These calculated values have been blurred a little, so none is exact

[approximate HSE06 hybrid DFT] HfZrO4 in Pc, La on Hf's site next to Ta on Hf's site, an ordered alloy: binding energy (positive if they attract) (La_Hf(-1) + Ta_Hf(-1) → La_Hf–Ta_Hf(-2)) = 0.29 eV
[approximate HSE06 hybrid DFT] 4H-SiC, P–vacancy defect pair (P_Si–V_Si) (remark: P_Si–v_Si(+1) can rearrange into a lower defect; P_Si–v_Si can rearrange into a lower defect; v_Si can rearrange into a lower defect): binding energy (positive if they attract) (P_Si(+1) + v_Si(0) → P_Si–v_Si(+1)) = 0.12 eV
[approximate HSE06 hybrid DFT] Si, B–Te defect pair (B_Si–Te_Si): binding energy (positive if they attract) (B_Si(-1) + Te_Si(+2) → B_Si–Te_Si(+1)) = 0.58 eV
[approximate HSE06 hybrid DFT] monoclinic HfO2 in P21/c, Sr on Hf's site next to interstitial F (remark: Sr_Hf–F_i(0) can rearrange into a lower defect; the host may rearrange around Sr_Hf–F_i(0); Sr_Hf–F_i can rearrange into a lower defect; the host may rearrange around Sr_Hf(0); the host may rearrange around F_i(0); F_i can rearrange into a lower defect): binding energy (positive if they attract) (between neutral defects) = 1.57 eV